## InAs/InAs0.625P0.375 on In0.25Al0.75As(001)
ML-HSE06 with spin–orbit coupling results
remark: this method failed a lab check
band offset VBM(InAs) − VBM(InAs<sub>0.625</sub>P<sub>0.375</sub>): 0.2 eV

## In<sub>0.9375</sub>Al<sub>0.0625</sub>As/AlAs<sub>0.0625</sub>Sb<sub>0.9375</sub> heterojunction, pseudomorphic on InP(110)
ML-HSE06 with spin–orbit coupling results
remark: this method failed a lab check
band offset VBM(In<sub>0.9375</sub>Al<sub>0.0625</sub>As) − VBM(AlAs<sub>0.0625</sub>Sb<sub>0.9375</sub>): -0.3 eV